# Machine-learning estimates for materials that may not exist

ML-r²SCAN+rVV10 run on Dy3Zn6Sn5 (Immm), (011) surface finished: work function = 4.2 eV